| crystal | functional | remark | ε_s |
|---|---|---|---|
| amorphous Ti₀.₆₉Hf₀.₂₇Zr₀.₀₄O₂ | ML-r²SCAN | a learned potential made the glass | 26.7 |
| amorphous Nb66Ba16Si10Zr8 oxide | ML-r²SCAN | a learned potential made the glass | 18.6 |
| amorphous hafnium aluminum scandium oxynitride (Al/(Hf+Al+Sc) = 0.26, Sc/(Hf+Al+Sc) = 0.07, N/(N+O) = 0.06) | ML-r²SCAN | a learned potential made the glass | 17.3 |
| amorphous Sn₀.₇₅Si₀.₁₃Mg₀.₁₂O₁.₈₈ | ML-r²SCAN | a learned potential made the glass | 12.9 |
| amorphous Si₀.₇₂Al₀.₁₄B₀.₁₄O₁.₈₆ | ML-r²SCAN | a learned potential made the glass | 4.03 |
| amorphous Ti₀.₆₆La₀.₂₁Al₀.₁₃O₁.₈₃ | ML-r²SCAN | a learned potential made the glass | 25.4 |
| amorphous Si46Al42Ti12 oxide | ML-r²SCAN | a learned potential made the glass | 6.48 |
| amorphous Hf₀.₅₄Sc₀.₂₆Zr₀.₁₂Ti₀.₀₈O₁.₈₇ | ML-r²SCAN | a learned potential made the glass | 20.8 |
| amorphous silicon bismuth lanthanum oxide (Bi/(Si+Bi+La) = 0.37, La/(Si+Bi+La) = 0.23) | ML-r²SCAN | a learned potential made the glass | 16.2 |
| amorphous In₀.₈₄Hf₀.₁₆O₁.₅₈ | ML-r²SCAN | a learned potential made the glass | 17.1 |
| amorphous Ge14Se48Si38 | ML-r²SCAN | a learned potential made the glass | 9.7 |
| amorphous Zn₀.₅₈Si₀.₃₅La₀.₀₇O₁.₃₉ | ML-r²SCAN | a learned potential made the glass | 10.2 |
| amorphous Nb₀.₉₃B₀.₀₇O₂.₄₃ | ML-r²SCAN | a learned potential made the glass | 22.9 |
| amorphous Hf₀.₄₄Si₀.₂₉Ta₀.₁₈La₀.₀₉O₂.₀₄ | ML-r²SCAN | a learned potential made the glass | 13.4 |
| amorphous Bi₀.₅₆Zn₀.₁₉Zr₀.₁₄In₀.₁₁O₁.₄₈ | ML-r²SCAN | a learned potential made the glass | 23.1 |
| amorphous Al65Ta22Ge13 oxide | ML-r²SCAN | a learned potential made the glass | 10.4 |
| amorphous Si₀.₄Y₀.₃₁P₀.₁₆Zr₀.₁₃O₁.₉₃ | ML-r²SCAN | a learned potential made the glass | 9.6 |
| amorphous Zr₀.₆₉Si₀.₁₇Hf₀.₀₈Al₀.₀₆O₁.₉₇ | ML-r²SCAN | a learned potential made the glass | 18.3 |
| amorphous Hf₀.₅₉La₀.₂₃Ti₀.₁₈O₁.₈₉ | ML-r²SCAN | a learned potential made the glass | 21.7 |
| amorphous W₀.₇₇Hf₀.₂₃O₂.₇₇ | ML-r²SCAN | a learned potential made the glass | 10.8 |
| amorphous Ta36Si32La32 oxide | ML-r²SCAN | a learned potential made the glass | 14.6 |
| amorphous Sn₀.₅₄Ga₀.₂₉Zn₀.₁₇O₁.₆₉ | ML-r²SCAN | a learned potential made the glass | 13.9 |
| amorphous Ge69As8Se16Te7 | ML-r²SCAN | a learned potential made the glass | 23.5 |
| amorphous B₀.₇₂P₀.₂₄Sr₀.₀₄O₁.₇₂ | ML-r²SCAN | a learned potential made the glass | 4.35 |
| amorphous silicon boron lanthanum oxynitride (B/(Si+B+La) = 0.21, La/(Si+B+La) = 0.19, N/(N+O) = 0.15) | ML-r²SCAN | a learned potential made the glass | 8.0 |
| amorphous Si₀.₈₇Na₀.₁₃O₁.₈ | ML-r²SCAN | a learned potential made the glass | 4.52 |
| amorphous silicon boron strontium oxynitride (B/(Si+B+Sr) = 0.25, Sr/(Si+B+Sr) = 0.22, N/(N+O) = 0.11) | ML-r²SCAN | a learned potential made the glass | 6.54 |
| amorphous Se₀.₄Ge₀.₂₇Ga₀.₁₈In₀.₁₅ | ML-r²SCAN | a learned potential made the glass | 21.9 |
| amorphous Si₀.₄₆B₀.₄₃Ge₀.₁₁O₁.₇₈ | ML-r²SCAN | a learned potential made the glass | 3.81 |
| amorphous Si₀.₅₆Mg₀.₄₄O₁.₅₆ | ML-r²SCAN | a learned potential made the glass | 6.51 |
| amorphous In94Ni6 oxide | ML-r²SCAN | a learned potential made the glass | 16.0 |
| amorphous Co69Si19Zn12 oxide | ML-r²SCAN | a learned potential made the glass | 10.8 |